These calculated values have been blurred a little, so none is exact

c-In2O3, Mo-Hf pair (MoIn–HfIn) by approximate HSE -> binding energy (positive if they attract) (Hf_In(+1) + Mo_In(+1) → Hf_In–Mo_In(+2)) 0.08 eV
zincblende Si0.5Ge0.5 (F-43m), F-As pair (F_{i}–As_{Si}), alloy in an ordered configuration by approximate HSE (remark: F_i can rearrange into a lower defect) -> binding energy (positive if they attract) (between neutral defects) 1.42 eV
cubic Y2O3, N-F pair (NO–FO) by approximate HSE -> binding energy (positive if they attract) (Fermi level at mid-gap) 0.44 eV
4H-SiC (P63mc), O-C pair (OC–CSi) by approximate HSE -> binding energy (positive if they attract) (C_Si(0) + O_C(+1) → C_Si–O_C(+1)) 2.12 eV
zircon-type HfSiO4, vacancy-P pair (VHf–PSi) by approximate HSE (remark: the host may rearrange around P_Si–v_Hf(+1); P_Si–v_Hf can rearrange into a lower defect) -> binding energy (positive if they attract) (P_Si(+1) + v_Hf(0) → P_Si–v_Hf(+1)) 0.62 eV
α-Al2O3 (R-3c), C on Al's site next to Si on Al's site by approximate HSE -> binding energy (positive if they attract) (C_Al(0) + Si_Al(+1) → C_Al–Si_Al(+1)) 1.23 eV
Si, Si-Al pair (Si_{i}–Al_{Si}) by approximate HSE (remark: Al_Si–Si_i(+1) has rearranged away from the named sites) -> binding energy (positive if they attract) (Al_Si(-1) + Si_i(+2) → Al_Si–Si_i(+1)) 1.77 eV
monoclinic HfO2 (P21/c), vacancy-N pair (VO–NO) by approximate HSE -> binding energy (positive if they attract) (N_O(-1) + v_O(+1) → N_O–v_O(0)) 0.9 eV
beta-Ga2O3 (C2/m), Zr-Ti pair (ZrGa–TiGa) by approximate HSE -> binding energy (positive if they attract) (Ti_Ga(+1) + Zr_Ga(+1) → Ti_Ga–Zr_Ga(+2)) -0.32 eV
GaN, P-Fe pair (PN–FeGa) by approximate HSE -> binding energy (positive if they attract) (Fe_Ga(0) + P_N(+1) → Fe_Ga–P_N(+1)) 0.87 eV
monoclinic ZrO2 (P21/c), Ta-Sr pair (TaZr–SrZr) by approximate HSE (remark: the host may rearrange around Sr_Zr–Ta_Zr(+1); the host may rearrange around Sr_Zr(0)) -> binding energy (positive if they attract) (Sr_Zr(0) + Ta_Zr(+1) → Sr_Zr–Ta_Zr(+1)) -0.18 eV
zinc-blende ZnSe (F-43m), vacancy of Zn next to interstitial H by approximate HSE (remark: the host may rearrange around v_Zn–H_i(+1)) -> binding energy (positive if they attract) (v_Zn(0) + H_i(+1) → v_Zn–H_i(+1)) 1.38 eV
rhombohedral LaAlO3 (R-3c), F on O's site next to interstitial H by approximate HSE -> binding energy (positive if they attract) (F_O(+1) + H_i(-1) → F_O–H_i(0)) 1.21 eV
low quartz (SiO2), Li-C pair (Li_{i}–C_{O}) by approximate HSE -> binding energy (positive if they attract) (C_O(-1) + Li_i(+1) → C_O–Li_i(0)) 1.7 eV
ZnO, Cu-Cl pair (CuZn–ClO) by approximate HSE -> binding energy (positive if they attract) (Cl_O(+1) + Cu_Zn(0) → Cl_O–Cu_Zn(+1)) 0.09 eV
tetragonal SrTiO3 (I4/mcm), Nb on Ti's site next to interstitial H by approximate HSE (remark: sensitive to the host's soft mode; the perfect host can distort, which the reference lacks) -> binding energy (positive if they attract) (Fermi level at the conduction band's bottom) -0.43 eV